Surrogate-model predictions

According to ML-hybrid DFT (HSE06), substitutional In on the C site paired with a C vacancy defect in zinc-blende silicon carbide has a binding energy (positive if they attract) (In_C(-1) + v_C(0) → In_C–v_C(-1)) of 2.32 eV.
At the surrogate hybrid DFT (HSE06) level, substitutional N on the O site paired with a Hf vacancy defect in monoclinic hafnium oxide in No. 14 shows a binding energy (positive if they attract) (N_O(+4) + v_Hf(0) → N_O–v_Hf(+4)) of 4.93 eV.